Estimated by a model fitted to DFT

When TiGe$_{2}$ (001) (Fddd) with a Ti$_{3}$O (0001) (P$\bar{3}$1c) overlayer is calculated with ML-estimated r2SCAN+rVV10, the work of separation is 4.4 J/m².
We ran ML-estimated r2SCAN+rVV10 on TiTc (110) (Pm$\bar{3}$m) with a ThN (100) (Fm$\bar{3}$m) overlayer and found that its work of separation is 2.6 J/m².
We ran ML-estimated r2SCAN+rVV10 on Nb$_{2}$AlC (0001) (P6$_{3}$/mmc) with a ZrB$_{12}$ (100) (Fm$\bar{3}$m) overlayer and found that its work of separation is 4.9 J/m².
When AgScO$_{2}$ (0001) (R$\bar{3}$m) with a K$_{2}$Se (110) (Fm$\bar{3}$m) overlayer is calculated with ML-estimated r2SCAN+rVV10, the work of separation is 1.4 J/m².
We ran ML-estimated r2SCAN+rVV10 on BaF$_{2}$ (110) (Fm$\bar{3}$m) with a K$_{2}$Pt (110) (Fm$\bar{3}$m) overlayer and found that its work of separation is 0.5 J/m².
We ran ML-estimated r2SCAN+rVV10 on CdSnP$_{2}$ (101) (I$\bar{4}$2d) with a MgH$_{2}$ (110) (P4$_{2}$/mnm) overlayer and found that its work of separation is 0.7 J/m².
When As$_{2}$Te$_{3}$ (100) (C2/m) with a NbP (101) (I4$_{1}$md) overlayer is calculated with ML-estimated r2SCAN+rVV10 (remark: this method failed a lab check: work of separation), the work of separation is 0.8 J/m².
We ran ML-estimated r2SCAN+rVV10 on C (111) (Fd$\bar{3}$m) with a RhSi (111) (P2$_{1}$3) overlayer (remark: this method failed a lab check: work of separation) and found that its work of separation is 4.5 J/m².
When HfSe$_{3}$ (001) (P2$_{1}$/m) with a HfO$_{2}$ (010) (Pbca) overlayer is calculated with ML-estimated r2SCAN+rVV10, the work of separation is 0.4 J/m².
We ran ML-estimated r2SCAN+rVV10 on Ta$_{2}$C (01$\bar{1}$1) (P$\bar{3}$m1) with a PdCoO$_{2}$ (01$\bar{1}$2) (R$\bar{3}$m) overlayer and found that its work of separation is 3.2 J/m².
We ran ML-estimated r2SCAN+rVV10 on TaAs$_{2}$ (10$\bar{1}$) (C2/m) with a TaN (100) (Fm$\bar{3}$m) overlayer and found that its work of separation is 1.8 J/m².
When SrMg (110) (Pm$\bar{3}$m) with an ErMg (110) (Pm$\bar{3}$m) overlayer is calculated with ML-estimated r2SCAN+rVV10, the work of separation is 1.5 J/m².
When Pb (001) deposited on ZnO (11$\bar{2}$0) is calculated with ML-estimated r2SCAN+rVV10 (remark: this method failed a lab check: a work of adhesion's change between two substrates), the work of separation is 0.6 J/m².
We ran ML-estimated r2SCAN+rVV10 on NaCl (110) (Fm$\bar{3}$m) with a CoAl (110) (Pm$\bar{3}$m) overlayer (remark: this method failed a lab check: work of separation) and found that its work of separation is 0.6 J/m².
We ran ML-estimated r2SCAN+rVV10 on AgLaOS (102) (P4/nmm) with a GaAs (100) (F$\bar{4}$3m) overlayer and found that its work of separation is 1 J/m².
When KPrS$_{2}$ (10$\bar{1}$4) (R$\bar{3}$m) with a Ti$_{2}$O (10$\bar{1}$0) (P$\bar{3}$m1) overlayer is calculated with ML-estimated r2SCAN+rVV10 (remark: this method failed a lab check: work of separation), the work of separation is 1.5 J/m².
We ran ML-estimated r2SCAN+rVV10 on CaAgAs (10$\bar{1}$0) (P$\bar{6}$2m) with a Ti$_{5}$Si$_{3}$ (10$\bar{1}$1) (P6$_{3}$/mcm) overlayer (remark: this method failed a lab check: work of separation) and found that its work of separation is 2.6 J/m².
When SrHg (100) (Pm$\bar{3}$m) with a LaCuO$_{3}$ (01$\bar{1}$2) (R$\bar{3}$c) overlayer is calculated with ML-estimated r2SCAN+rVV10, the work of separation is 5.3 J/m².
We ran ML-estimated r2SCAN+rVV10 on K$_{3}$As (0001) (P6$_{3}$/mmc) with a Ba$_{2}$ZrO$_{4}$ (001) (I4/mmm) overlayer and found that its work of separation is 0.4 J/m².
When V$_{3}$Sn (100) (Pm$\bar{3}$n) with a SrPd$_{2}$ (100) (Fd$\bar{3}$m) overlayer is calculated with ML-estimated r2SCAN+rVV10, the work of separation is 2.9 J/m².
When Pm-3m SrTl(100) on F-43m CdSe(100) is calculated with ML-estimated r2SCAN+rVV10 (remark: this method failed a lab check: work of separation), the work of separation is 1.9 J/m².
When AlP (100) (F$\bar{4}$3m) with a CoPt (001) (P4/mmm) overlayer is calculated with ML-estimated r2SCAN+rVV10 (remark: this method failed a lab check: work of separation), the work of separation is 3.6 J/m².
When Cmcm ScSi(111) on Im-3m W(100) is calculated with ML-estimated r2SCAN+rVV10, the work of separation is 4.1 J/m².
We ran ML-estimated r2SCAN+rVV10 on Pm-3m ScAl3(111) on I41/amd YPO4(110) (remark: this method failed a lab check: work of separation) and found that its work of separation is 1.1 J/m².